Ta2Zr3N5 (R-3m, no. 166) / ML-r2SCAN+rVV10 / E_form -1.68 eV atom⁻¹
1L GaSe supported on Rh (100) / ML-r2SCAN+rVV10 / unrelaxed work of separation W_sep 1.29 J m-2
1L phosphorene supported on Ir (100) / ML-r2SCAN+rVV10 / unrelaxed work of separation W_sep 4.62 J m-2
Ni(111) on ZrSi2(111) (C49 structure) / ML-r2SCAN+rVV10 (remark: this method failed a lab check) / interface separation energy 3.77 J m-2
Ni3Ru deposited on amorphous Al2O3 / ML-r2SCAN meta-GGA (remark: a learned potential made the glass) / unrelaxed work of separation 1.57 J m-2
Ti4GePtS6O6 (I41/amd, no. 141) / ML-r2SCAN meta-GGA / hole effective mass 1.15 m0
LaBi3Se6 (P21/m, no. 11), temperature: 300 / ML-r2SCAN+rVV10 / Tr(κ_L)/3 of the isotopically pure material at 300 K (BTE, r2SCAN functional) 0.87 W/m·K
SnMg3K6Ge2Te12 (I-42m, no. 121) / ML-r2SCAN+rVV10 / Tr(κ_L)/3 of the isotopically pure material at 300 K (BTE, r2SCAN functional) 0.65 W/m·K
BaSi on a SiGe (001) substrate / ML-r2SCAN meta-GGA / interfacial energy γ 0.23 J m-2
GaZnSbTe (C2, no. 5) / ML-HSE06 hybrid DFT / predicted band-gap energy 1.44 eV
Y2B (R-3m, no. 166), neutral point defect V_Y, Y-rich conditions / ML-r2SCAN+rVV10 / defect formation enthalpy ΔH_f 2.72 eV
InNi2S3 (P-3m1, no. 164) / ML-r2SCAN+rVV10 / bulk modulus B_0 74 GPa